Task: estimate the ML-RPBE result for a (102) slab of TiNi₆In (space group P4/mmm, #123).
Answer: RPBE adsorption energy of O -0.89 eV

Q: What does ML-r2SCAN with hybrid band edges give for a film of a-Ba₀.₈La₀.₂O₁.₁ on GaN (remark: a learned potential made the glass; this method failed a lab check)?
A: The conduction band offset (CBO, barrier for electrons) is 0.87 eV.